# Predictions of a model fitted to DFT for real and hypothetical materials

Within ML-hybrid DFT (HSE06), a bismuth monovacancy in SrLi2CaBi2 (space group F-43m, no. 216) (remark: further charges may be stable) is found to have a transition level above valence band (0/-1) of 1.30 eV.

The (01-11) face of Dy3MnGa3Sb3Os3 (space group P3m1, no. 156) was studied in ML-DFT (r2SCAN), where its surface energy equals 1.28 J/m2.

Ti3CoTe (space group P2_1/m, no. 11) was studied in ML-DFT (r2SCAN), where its plasma frequency equals 1.87 eV.

Within ML-r2SCAN+rVV10, P4_12_12 TeO2 (101) covered by Fm-3m ThO2 (110) (remark: this method failed a lab check) is found to have a work of separation of 1.13 J/m².

a-Zr17.3Hf11.4P3.9O67.3 was studied in ML-r2SCAN+rVV10 (remark: a learned potential made the glass), where its density equals 6.42 g/cm³.

RbGdTiO4 (space group Pbcm, no. 57) was studied in ML-DFT (r2SCAN), where its energy of formation equals -3.21 eV/atom.

Within ML-r2SCAN+U, Cu2PdF8 (space group C2/m, no. 12) (for T = 300 K) is found to have an isotopically pure lattice thermal conductivity of 2.42 W/(m K).

Within ML-r2SCAN+rVV10, amorphous tin-germanium-antimony-tellurium (23 at.% Sn, 17 at.% Ge, 33 at.% Sb and 27 at.% Te) (remark: a learned potential made the glass) is found to have a formation energy of 0.04 eV/atom.

Within ML-DFT (r2SCAN), a neutral O vacancy in CaSi(PO4)2 (space group C2/m) (O-rich) is found to have a defect formation energy of 4.36 eV.

Within ML-r2SCAN+rVV10 with HSE06 band edges, the interface between Os (0001) and orthorhombic perovskite-type YAlO3 (100) is found to have an electron barrier of 3.53 eV.

Within ML-DD-RSH-CAM, a sulfur-on-zinc antisite in Zn5Se4S (space group Imm2, no. 44) (remark: further charges may be stable) is found to have a transition level above valence band (0/-1) of 1.99 eV.

Within ML-hybrid DFT (HSE06), K2(N3)Cl (space group R-3m) is found to have a predicted band gap of 5.57 eV.

Fd-3m YRh2 (100) covered by Fm-3m Al (111) was studied in ML-r2SCAN+rVV10 (remark: this method failed a lab check), where its work of separation equals 3.97 J/m².

Within ML-r2SCAN+rVV10, the Sm–Ag exchange defect in SmAg9Te6 (space group C2/m, No. 12) (charge: 0) is found to have an energy to exchange two nearby atoms of 1.51 eV.

Within ML-DD-r2SCANH with spin-orbit coupling, Sr2Sc2O5 (space group Pbcm) is found to have a predicted band gap of 6.11 eV.

Ca3Te2Se (space group P-3m1, no. 164) was studied in ML-r2SCAN+rVV10, where its predicted band gap equals 1.87 eV.